Estimates for ideal, clean interfaces

When Ti$_6$Ge$_5$ (110) (Ibam)/NiSb$_2$ (010) (Pnnm) is calculated with ML-estimated r2SCAN+rVV10, the work of separation is 2.11 J/m². We ran ML-estimated r2SCAN+rVV10 on Hf (0001) (P6$_3$/mmc)/LaInO$_3$ (110) (Pnma) (remark: this method failed a lab check: work of separation) and found that its work of separation is 3.64 J/m².